Machine-learning estimates, not calculations

crystal	functional	remark	result
bcc Cs (100) on top of Heusler Co₂MnSn (100)	estimated r2SCAN+rVV10	-	work per unit area to separate the interface into two free surfaces 1.05 J/m2
hexagonal NiSb (10-10) on top of MAX-phase V₂GaC (0001)	estimated r2SCAN+rVV10	-	work per unit area to separate the interface into two free surfaces 3.03 J/m2
hexagonal Nb₂AlC (0001) on top of AlB2-type YSi₂ (10-11)	estimated r2SCAN+rVV10	-	work per unit area to separate the interface into two free surfaces 3.79 J/m2
cubic YN (100) on top of rhombohedral KErTe₂ (10-11)	estimated r2SCAN+rVV10	-	work per unit area to separate the interface into two free surfaces 0.36 J/m2
rhombohedral Y₂C (0001) on top of CaFe2O4-type SrIn₂O₄ (101)	estimated r2SCAN+rVV10	this method failed a lab check: work of separation	work per unit area to separate the interface into two free surfaces 2.95 J/m2
rock-salt InTe (100) on top of rhombohedral NaTmS₂ (10-14)	estimated r2SCAN+rVV10	this method failed a lab check: work of separation	work per unit area to separate the interface into two free surfaces 0.5 J/m2
cubic Ir (100) on top of rhombohedral Ti₂O₃ (11-20)	estimated r2SCAN+rVV10	-	work per unit area to separate the interface into two free surfaces 3.12 J/m2
tetragonal Y₂BiO₂ (101) on top of cubic Nb₃Pt (100)	estimated r2SCAN+rVV10	-	work per unit area to separate the interface into two free surfaces 2.37 J/m2
hexagonal Ti₂GaC (0001) on top of 1:2 ordered perovskite Ba₃MgNb₂O₉ (01-11)	estimated r2SCAN+rVV10	this method failed a lab check: work of separation	work per unit area to separate the interface into two free surfaces 2.78 J/m2
tetragonal TaAs (101) on top of tetragonal Sn (100)	estimated r2SCAN+rVV10	-	work per unit area to separate the interface into two free surfaces 1.82 J/m2
Fm-3m Rh2P(111) on Fm-3m LaMg3(111)	estimated r2SCAN+rVV10	-	work per unit area to separate the interface into two free surfaces 3.12 J/m2
rhombohedral CuFeO₂ (01-12) on top of stannite Cu₂CdSnTe₄ (001)	estimated r2SCAN+rVV10	-	work per unit area to separate the interface into two free surfaces 0.65 J/m2
cubic TiRu (111) on top of hexagonal Cd (0001)	estimated r2SCAN+rVV10	-	work per unit area to separate the interface into two free surfaces 2.75 J/m2
rhombohedral KNdTe₂ (10-14) on top of orthorhombic Si₂N₂O (010)	estimated r2SCAN+rVV10	-	work per unit area to separate the interface into two free surfaces 1.52 J/m2
hexagonal Ti (10-11) on top of hexagonal Pt₂B (10-10)	estimated r2SCAN+rVV10	-	work per unit area to separate the interface into two free surfaces 5.31 J/m2
fcc Au (100) on top of orthorhombic IrGe (011)	estimated r2SCAN+rVV10	-	work per unit area to separate the interface into two free surfaces 2.23 J/m2
hexagonal Co (0001) on top of orthorhombic Pt₃Ge₂ (001)	estimated r2SCAN+rVV10	-	work per unit area to separate the interface into two free surfaces 2.66 J/m2
hexagonal Ti₂GaC (0001) on top of α-Cr₂O₃ (01-12)	estimated r2SCAN+rVV10	this method failed a lab check: work of separation	work per unit area to separate the interface into two free surfaces 4.51 J/m2
P21/m ZrS3(001) on P42/mnm MgTa2O6(101)	estimated r2SCAN+rVV10	-	work per unit area to separate the interface into two free surfaces 0.24 J/m2
tetragonal CuAu (001) on top of hexagonal WB₂ (10-12)	estimated r2SCAN+rVV10	-	work per unit area to separate the interface into two free surfaces 3.81 J/m2
Pt (001)/VN (001) interface	estimated r2SCAN+rVV10	this method has passed no lab check, and failed one on pairs that react	reversible work per unit area to separate the interface into two free surfaces 2.66 J/m2
Pna21 BeSiN2(010) on Fd-3m Ge(110)	estimated r2SCAN+rVV10	-	work per unit area to separate the interface into two free surfaces 1.1 J/m2
Re(0001) on BaF2(110) (fluorite structure)	estimated r2SCAN+rVV10	this method failed a lab check: a work of adhesion's change between two substrates	reversible work per unit area to separate the interface into two free surfaces 0.45 J/m2
spinel ZnCr₂O₄ (110) on top of β-PbF₂ (110)	estimated r2SCAN+rVV10	-	work per unit area to separate the interface into two free surfaces 1.13 J/m2
hexagonal NbN (10-11) on top of rhombohedral Ti₅Al₂C₃ (0001)	estimated r2SCAN+rVV10	-	work per unit area to separate the interface into two free surfaces 3.9 J/m2
Mo (110)/KBr (110) interface	estimated r2SCAN+rVV10	this method failed a lab check: a work of adhesion's change between two substrates	reversible work per unit area to separate the interface into two free surfaces 0.6 J/m2
Pm-3m ZrRu(100) on Pnma PdSi(101)	estimated r2SCAN+rVV10	-	work per unit area to separate the interface into two free surfaces 4.02 J/m2
orthorhombic PdGe (101) on top of tetragonal Nb₄N₅ (100)	estimated r2SCAN+rVV10	-	work per unit area to separate the interface into two free surfaces 1.83 J/m2
Pd(001) on Nb-ended NbB2(0001) (aluminium diboride structure)	estimated r2SCAN+rVV10	this method has passed no lab check, and failed one on pairs that react	reversible work per unit area to separate the interface into two free surfaces 5.79 J/m2
orthorhombic TlI (111) on top of tetragonal CuGaSe₂ (110)	estimated r2SCAN+rVV10	-	work per unit area to separate the interface into two free surfaces 0.29 J/m2
CsCl-type HoHg (111) on top of tetragonal WSi₂ (110)	estimated r2SCAN+rVV10	-	work per unit area to separate the interface into two free surfaces 2.86 J/m2
orthorhombic Cu₃Sn (100) on top of tetragonal CdAs₂ (110)	estimated r2SCAN+rVV10	this method failed a lab check: work of separation	work per unit area to separate the interface into two free surfaces 1.15 J/m2